Surrogate-model predictions

Calculations on Pd on Ge's site next to interstitial Li in diamond-cubic Ge (Fd-3m) with ML-HSE06 yield an association energy for neutral defects (positive if bound) of 0.88 eV. With ML-estimated HSE06, we obtain for Cd on Hf's site next to F on O's site in monoclinic HfO2 (P21/c) an association energy for Fermi level in the middle of the gap (positive if bound) of 0.99 eV. Calculations on the Ti_Si-F_i complex in elemental silicon with ML-predicted HSE06 yield an association energy for Ti_Si^{×} + F_i^{•} ⇌ (Ti_Si-F_i)^{•} (positive if bound) of 0.64 eV. Calculations on the Sr_Ga-v_Ga complex in β-gallium sesquioxide with ML-estimated HSE06 yield an association energy for neutral defects (positive if bound) of 2.32 eV. With ML-HSE06, we obtain for the As_N-Ba_Ga complex in gallium mononitride an association energy for neutral defects (positive if bound) of 0.39 eV. With ML-predicted HSE06, we obtain for the P_Si-Sb_Si complex in 4H-carborundum (P63mc, #186) an association energy for P_Si^{•} + Sb_Si^{•} + 2 e⁻ ⇌ (P_Si-Sb_Si)^{×} (positive if bound) of 0.15 eV. With ML-estimated HSE06, we obtain for the Fe_Al-H_i complex in sapphire (aluminum(III) oxide) an association energy for Fe_Al′ + H_i′ ⇌ (Fe_Al-H_i)′′ (positive if bound) of 0.37 eV.